Machine-learning estimates for known or invented materials.

When monoclinic iron zinc phosphide (Fe3ZnP) in P2_1/m, monoclinic is calculated with ML-r2SCAN+rVV10, the single-crystal elastic constant C11 is 219 GPa.